Machine-learning estimates, not calculations

formula; method; remark; result
rhombohedral LaCuO3(01-12)/TaN(10-11) (P-62m) interface; ML-r²SCAN+rVV10; -; separation work 4.69 J m-2
tetragonal Zr2Ni(211)/cubic NaCl(100) interface; ML-r²SCAN+rVV10; this method failed a lab check: work of separation; separation work 0.57 J m-2
cubic NiSi2(110)/hexagonal BN(0001) interface; ML-r²SCAN+rVV10; this method failed a lab check: work of separation; separation work 0.37 J m-2
Ca(111) on an AlN(11−20) substrate; ML-r²SCAN+rVV10; this method failed its lab check; ideal work of separation (W_sep) 1.92 J m-2